Properties predicted by machine learning for materials that may not exist.

With ML-hybrid DFT (HSE06), we obtain for LiCoS2 (R-3m, rhombohedral) a Δn of 0.779.
With ML-r2SCAN, of the electrons alone, at long wavelengths, we obtain for RaCaS2O4 (I4/mmm, tetragonal) a Δn of 0.073.
With ML-r2SCAN, of the electrons alone, at long wavelengths, we obtain for Bi14MoS24 (P1, triclinic) a Δn of 0.178.
With ML-hybrid DFT (HSE06), we obtain for Ca4Ti3O10 (I4/mmm, tetragonal) a Δn of 0.019.
With ML-r2SCAN and r2SCAN+rVV10, we obtain for Ba3S2Se (P-3m1, trigonal) a Δn of 0.003.
Calculations on Y2MgSnO6 (C2/m, monoclinic) with ML-r2SCAN, of the electrons alone, at long wavelengths yield a Δn of 0.070.
With ML-DFT (r2SCAN), we obtain for Pr(HF)(AlF4)2F (P2_1/m, monoclinic) a Δn of 0.016.
Calculations on Lu2O2(SeO4) (I4_1/acd, tetragonal) with ML-hybrid DFT (HSE06) yield a Δn of 0.029.
Calculations on Sr2ZnGa2Si3O12 (Cm) with ML-r2SCAN, of the electrons alone, at long wavelengths yield a Δn of 0.025.
With ML-r2SCAN, of the electrons alone, at long wavelengths, we obtain for Mg3Se2S (Imm2, orthorhombic) a Δn of 0.004.
Calculations on MgAs2 (Pna2_1, orthorhombic) with ML-DFT (r2SCAN) yield a Δn of 0.239.
With ML-DFT (r2SCAN), we obtain for Dy3NbO7 (P-1, triclinic) a Δn of 0.060.